crystal & symmetry & functional & result \\
\hline
Ca2MgPtN & P4/mmm & ML-r2SCAN meta-GGA & minimum unscreened plasma frequency 3.0 eV \\
CrZr5Zn4 & P4/mmm & ML-r2SCAN meta-GGA & elastic stiffness C44 71 GPa \\
Co2PdAl3 & P4/mmm & ML-r2SCAN meta-GGA & electron spin polarisation at ε_F 22 % \\
Rb2LiFeH6 & P-3m1 & ML-r2SCAN meta-GGA & effective mass of conduction electrons within the a–b plane 7 mₑ \\